Meanwhile, the ML-estimated stiffness coefficient C44 of MgO6Sr2V is 72 GPa. Meanwhile, the ML-estimated stiffness coefficient C44 of ZnGa is 16.4 GPa.